Estimates, from a fitted model

For each compound: ML-estimated bulk modulus B [GPa]; ML-estimated thermal conductivity λ [W/(m K)]; ML-estimated hardness [HV]
Sr₂As₂S₅: 32.8, 1.1, 130
MnO₀.₉₉F₀.₀₁: 153, 8, 437
Y₂.₅₆Sc₀.₄₄Ge₆N₁₁: 153, 6.9, 1421
GeCu₂: 122, 58, 441
magnesium selenate: 62, 5.2, 494
In₀.₄₀₄₂La₀.₁₃₄₈Nb₃Te₄ (P6₃/m): 73, 1.3, 357
Ce₀.₉La₀.₁O₁.₉₁₅: 193, 8.0, 884
MnFe₆S₈: 73, 3.7, 262
CaLaBi: 43.8, 2.6, 212
P₂Mo₃Sn: 188, 13, 823
RbH₂: 10.6, 2.6, 99
Sc₃Zr₆Cu₂O₅: 148, 11, 834
Cr₄As₂S₉: 46.3, 2.1, 324
ZnPb₃Ta₂O₉: 114, 1.3, 591
Re3O: 352, 27, 1165
Ag₂IrO₃ (C2/m): 131, 3.4, 386